Surrogate-model predictions

Task: estimate the ML-predicted r2SCAN+rVV10 result for the B35 CoSn (10-10)/face-centered cubic Pb (111) interface.
Answer: W_sep 1.73 J/m2

Q: What does ML-predicted r2SCAN+rVV10 give for the fluorite-type DyH2 (111)/tetragonal TaRu (101) interface?
A: The W_sep is 2.7 J/m2.

Task: estimate the ML-predicted r2SCAN+rVV10 result for the hexagonal Zr5Al3C (0001)/hexagonal ScB2 (0001) interface.
Answer: W_sep 5.96 J/m2

Q: What does ML-predicted r2SCAN+rVV10 give for P-4m2 HgCdTe2(001) [zincblende (100)] on Cc Ga2Se3(010)?
A: The W_sep is 0.31 J/m2.

Q: What does ML-predicted r2SCAN+rVV10 give for the rhombohedral Y2C (10-14)/cubic Cs2SnCl6 (100) interface (remark: this method failed a lab check: work of separation)?
A: The W_sep is 1.56 J/m2.

Q: What does ML-predicted r2SCAN+rVV10 give for the hexagonal Be (0001)/cubic AlSb (100) interface (remark: this method failed a lab check: work of separation)?
A: The W_sep is 1.2 J/m2.

Task: estimate the ML-predicted r2SCAN+rVV10 result for the trigonal GaPO4 (0001)/orthorhombic Ca3VN3 (010) interface.
Answer: W_sep 2.63 J/m2

Task: estimate the ML-predicted r2SCAN+rVV10 result for the CrB-type NiB (111)/hexagonal MnSb (10-10) interface.
Answer: W_sep 1.91 J/m2